Surrogate-model predictions

formula, method, remark, work of separation (WoS) [J m-2]
RhSi (111)/BAs (111)A interface, ML-estimated r2SCAN+rVV10, this method failed a lab check: work of separation, 3.43
Nb4AlC3 (0001)/Nb2O5 (100) interface, ML-estimated r2SCAN+rVV10, this method failed a lab check: work of separation, 2.91